Estimates, from a fitted model

Columns: ML-estimated bandgap [eV]; ML-estimated heat of formation [eV/atom]; ML-estimated shear modulus [GPa]; ML-estimated θ_D [K]
AgGaS₁.₀₂Se₀.₉₈ is 2.21, -0.57, 18.8, 222
Ti0.9Nd0.1O2 is 3.18, -3.33, 72, 593
CuZn₂AlS₃.₇₅Te₀.₂₅ is 3.02, -1.00, 33.7, 345
Tl₂S₃ is 1.67, -0.24, 10.0, 142
Tl₂Cd₃Se₄ is 1.70, -0.56, 13.7, 147
Ca₀.₉₉Ag₀.₀₁O is 5.46, -3.27, 79, 641
Sn₀.₀₅Ti₀.₉₅O₂ (P4₂/mnm, no. 136) is 3.15, -3.20, 110, 750
InSnAsS is 0.60, -0.39, 20.3, 201
Na₂Zn₃Sn₂S₈ is 2.76, -0.89, 14.3, 237
Mn₂.₂₅Fe₀.₇₅TeO₆ is 2.00, -1.73, 63, 477
SbTeCl (C2/m, no. 12) is 1.43, -0.45, 12.3, 161
Rb4PbSe3 is 2.00, -1.10, 6.7, 126
Mg2V3.98P0.02Te3O18 is 2.61, -2.07, 40.1, 407
Na₄WO₅ is 3.84, -2.16, 38.5, 395
Bi3Mo2P3O17 is 2.36, -2.02, 36.0, 329
Ag2CdSnO4 is 2.00, -1.07, 24.3, 244